Approximate values: calculated results with some random noise added.

Checked the approximate r2SCAN meta-GGA activation energy for diffusion for Ru-vacancy-assisted migration of Ru-site In in Ru and got 5.0 eV.
Our approximate r²SCAN+rVV10 with HSE06 band edges estimate of the p-type SBH for hexagonal Tb(0001)/orthorhombic CrSBr(001) (remark: this method failed a lab check: a barrier's change between two metals on one substrate; 4f levels left out) is about 1.31 eV.
Result for the Hᵢ-Cᵢ associate in Si, approximate HSE06 hybrid DFT level, binding energy of the complex for neutral defects (positive if bound): 3.1 eV.
Approximate PBE0 predicts the binding energy of the complex for (Ca_Al–N_O)[4+] formed from Ca_Al[+] + N_O[3+] (positive if bound) for the N_O-Ca_Al associate in α-Al₂O₃ (R3̄c, #167) (remark: Ca_Al–N_O(+4) can rearrange into a lower defect; Ca_Al–N_O(+4) may not be converged; the host may rearrange around Ca_Al–N_O(+4)) to be 2.1 eV.
The predicted segregation energy normalised per defect for a Σ3(111) grain boundary in Mo with O in hole 1 and S in hole 3 and its roomy atom taken out, using approximate r²SCAN (Ansatz, on a learned potential's structure, mesh ang: 32), is about -2.26 eV.
Going by approximate r²SCAN+rVV10 with HSE06 band edges, the VBO (ZrSe₂ relative to PdS₂) for monolayer PdS₂ stacked on monolayer ZrSe₂ (remark: this method failed a lab check: barrier for holes) should be about -0.2 eV.
The approximate r2SCAN meta-GGA value of the site energy when replacing arsenic in the interior of In₀.₅Al₀.₅As, with the main interface site taken as zero for As- or P-site Te at the In₀.₅Al₀.₅As-on-InP(001) interface (1.43×10¹⁴ per cm²) is about 0.05 eV.
Within approximate r²SCAN+rVV10 with HSE06 band edges, the CBO (Ga₂Te₅ relative to SrTiO₃) for tetragonal Ga₂Te₅(101) deposited on cubic SrTiO₃(110) comes to about 1.0 eV.
